Estimates, from a fitted model

ML-estimated band gap [eV]:
K2S0.94Mo0.06O4: 4.97
H9OsB7Cl2: 4.38
CsDyHgS3: 3.11
Cl0.99Br0.01: 3.26
Pb3BeTa2O9 (space group Pm-3m): 3.56
Zr0.94Ti0.06O2: 4.56
Zr1.03S0.4Se1.6: 1.25
Na2O9Pd3Y2: 1.36
S4Tl7: 1.01
Gd0.05Al0.95AgTe2: 2.21
Br2.85H0.15P: 3.64
ErO6SbSr2: 4.09
H15.6F0.4PdC4Br2Cl4O2: 3.10
B2O12SeSr6: 4.13
AuBiCl4S: 2.30
KBaAgSe3: 1.39
Ag3HTe: 0.96
CsSb0.97As0.03Te2: 0.47
Sn0.31Al0.69O2: 5.33
Tc0.8Te0.2O2: 1.00
BCsSe2: 2.87
Er0.39Tm0.61CrO4: 1.34
Si0.03Ge0.97Te: 0.67
RbCl0.11Br0.89: 6.97